{"formula": "AgAu5Si", "sg": "P4/mmm", "xc": "ML-r²SCAN", "Poisson's coefficient ν": 0.414}
{"formula": "cubic Ti₆Nb₆GaRu₃Rh", "sg": "P4̄3m", "xc": "ML-r²SCAN", "Poisson's coefficient ν": 0.335}
{"formula": "trigonal BaSr₉Al₆CuPt₂₁", "sg": "P3̄m1", "xc": "ML-r²SCAN", "Poisson's coefficient ν": 0.319}
{"formula": "orthorhombic TiV₃Mn₄", "sg": "Pmmm", "xc": "ML-r²SCAN", "Poisson's coefficient ν": 0.150}
{"formula": "tetragonal MgZn₄Co₃Sn₈", "sg": "P4/mmm", "xc": "ML-r²SCAN", "Poisson's coefficient ν": 0.341}
{"formula": "cubic IrSbS", "sg": "P2₁3", "xc": "ML-r²SCAN", "Poisson's coefficient ν": 0.238}
{"formula": "YNb4O5", "sg": "P4/mmm", "xc": "ML-r²SCAN", "Poisson's coefficient ν": 0.264}
{"formula": "monoclinic La₃VO₇", "sg": "Cm", "xc": "ML-r²SCAN", "Poisson's coefficient ν": 0.318}